Task: estimate the ML-r²SCAN+rVV10 result for Ni2Sb3S8 (space group P-3m1).
Answer: imaginary dielectric function ε2 (interband only) at 0.75 eV 10

Q: What does ML-r²SCAN+rVV10 give for Y5ZnSe4 (space group I4/mmm)?
A: The imaginary dielectric function ε2 (interband only) at 0.75 eV is 29.

Task: estimate the ML-r2SCAN result for Ba2Pt4IrZn3 (space group P-4m2).
Answer: imaginary dielectric function ε2 (interband only) at 0.75 eV 40

Q: What does ML-r2SCAN give for TaRh6Pt2 (space group C2/m)?
A: The imaginary dielectric function ε2 (interband only) at 0.75 eV is 127.

Q: What does ML-r2SCAN give for TiNb2Al5Ga3Ag (space group I4/mmm)?
A: The imaginary dielectric function ε2 (interband only) at 0.75 eV is 33.

Q: What does ML-r2SCAN give for Mg2CrMoPd2 (space group C2/m)?
A: The imaginary dielectric function ε2 (interband only) at 0.75 eV is 43.

Task: estimate the ML-r2SCAN result for BaZnGe4Ir4 (space group I41/amd).
Answer: imaginary dielectric function ε2 (interband only) at 0.75 eV 23

Q: What does ML-r2SCAN give for CaY2Mg18Al8In4 (space group P2/m)?
A: The imaginary dielectric function ε2 (interband only) at 0.75 eV is 81.

Task: estimate the ML-r2SCAN result for ZnIn6Sn (space group C2/m).
Answer: imaginary dielectric function ε2 (interband only) at 0.75 eV 68

Q: What does ML-r2SCAN give for Zn2AgSnBi2SbAu (space group R3m)?
A: The imaginary dielectric function ε2 (interband only) at 0.75 eV is 49.

Task: estimate the ML-r2SCAN result for Re3Sb4 (space group P2_1/c).
Answer: imaginary dielectric function ε2 (interband only) at 0.75 eV 20

Task: estimate the ML-r2SCAN result for Zr3NbAl5Ni9 (space group I222).
Answer: imaginary dielectric function ε2 (interband only) at 0.75 eV 49

Task: estimate the ML-r2SCAN result for Au7Zn3Ga (space group C2/m).
Answer: imaginary dielectric function ε2 (interband only) at 0.75 eV 69

Task: estimate the ML-r2SCAN result for ORh2In (space group P4/mmm).
Answer: imaginary dielectric function ε2 (interband only) at 0.75 eV 26

Q: What does ML-r2SCAN give for AgFeIrIn (space group F-43m)?
A: The imaginary dielectric function ε2 (interband only) at 0.75 eV is 37.

Q: What does ML-r2SCAN give for ScSi4Ni2B2Pt3 (space group C2/m)?
A: The imaginary dielectric function ε2 (interband only) at 0.75 eV is 30.

Task: estimate the ML-r2SCAN result for SrGaN (space group P4/nmm).
Answer: imaginary dielectric function ε2 (interband only) at 0.75 eV 6

Task: estimate the ML-r2SCAN result for Sr2Zn2Ga3Sn4Au6 (space group P3m1).
Answer: imaginary dielectric function ε2 (interband only) at 0.75 eV 50

Task: estimate the ML-r2SCAN result for PtCoPd (space group I4_1/amd).
Answer: imaginary dielectric function ε2 (interband only) at 0.75 eV 68

Task: estimate the ML-r2SCAN result for La3Zn5Ag3Au5 (space group P6_3/mmc).
Answer: imaginary dielectric function ε2 (interband only) at 0.75 eV 65

Task: estimate the ML-r2SCAN result for BaCe2PdS5 (space group I4/mcm).
Answer: imaginary dielectric function ε2 (interband only) at 0.75 eV 4.7

Task: estimate the ML-r²SCAN+rVV10 result for La2BeAl2B (space group Pm).
Answer: imaginary dielectric function ε2 (interband only) at 0.75 eV 34

Task: estimate the ML-r2SCAN result for CaYIr4Ge4 (space group P4/mmm).
Answer: imaginary dielectric function ε2 (interband only) at 0.75 eV 20

Q: What does ML-r2SCAN give for W2NbC2 (space group C2/c)?
A: The imaginary dielectric function ε2 (interband only) at 0.75 eV is 47.